Output of a DFT surrogate for known or invented materials (not first-principles results):

Ba3SbGaO6 in P422, at 300 K by ML-r2SCAN => tunnelling contribution as a percentage of thermal conductivity 23.2
Al4 N5 Y1 in P63mc by ML-r2SCAN => Young's modulus 238 GPa
BaTaV2O8 in P-3m1 by ML-r2SCAN+U => elastic tensor component C33 99 GPa
Ag2 Au3 Ir3 Pt1 Zr5 in I4/mmm by ML-r2SCAN => reflectance trough wavelength 568 nm
Al2 La3 Pd4 in C2/m by ML-r2SCAN => spectral reflectance R(λ) at 633 nm 58.5 %
Al2 Pb2 Sc1 in Cmcm by ML-r2SCAN => total density of states (TDOS) at EF 0.422 per eV per atom
CsSb(AsO4)2 in P42/nnm by ML-HSE06 => estimated SOC-corrected band gap 3.90 eV
B1 Cu1 F5 in C2/c by ML-r2SCAN+U shifted to the HSE06 gap => constringence 73
C19H13N3 in P-1 by ML-r2SCAN shifted to the HSE06 gap + SOC => birefringence in the long-wavelength limit 0.61
In0.5Ga0.5As0.3125P0.6875/Ga0.375In0.625P, coherently strained to (110)-oriented Ge by ML-HSE06 + SOC => estimated band gap Eg of In0.5Ga0.5As0.3125P0.6875 1.55 eV
Bi1 In1 O3 in Cc, Sn atom occupying a Bi lattice site by ML-HSE06 (remark: further charges may be stable) => trap depth Ec − Et (+/0) 1.50 eV
Ag2HfTe3 in C2/m by ML-r2SCAN+rVV10 => elastic tensor component C66 18.8 GPa
Ca1 Cd8 V4 in I4/mmm by ML-r2SCAN => elastic tensor component C44 41.7 GPa
AgBi2GaS5 in Cmc21 by ML-r2SCAN shifted to the HSE06 gap + SOC => long-wavelength refractive index 3.05
Al1 B2 Ni6 in Immm by ML-r2SCAN => bulk resistivity times mean free path along the axis where the product is largest 22.1 ×10⁻¹⁶ Ω m²
Co4 Ga1 Lu12 Mn1 in Immm by ML-r2SCAN => average volume per atom 22.2 Å^3/atom
F6 Mo1 Na1 Tl2 in Fm-3m by ML-r2SCAN+U => hydrostatic bulk modulus 52 GPa
VW6Cr in Cmmm by ML-r2SCAN => crystallographic density Dx 16.8 g/cm3
BaSrBi2Zn2 in P42/nnm by ML-r2SCAN => daylight transmittance of a 10 nm film 22.4 %
Co6 Mg12 P9 Rh3 Y4 in C2/m by ML-r2SCAN => A^U 0.146
BaYbO2F in P-1 by ML-HSE06 => high-frequency polarizability α∞ 8.3 Å³ per formula unit
LaNbN3 in P1 by ML-r2SCAN => r2SCAN gap without SOC 1.40 eV
Co6 Ga1 Ta1 in Fm-3m by ML-r2SCAN => lowest plasmon energy 17.9 eV
Mg1 Ru4 Si3 in Im-3m by ML-r2SCAN => daylight transmittance of a 10 nm film 42.2 %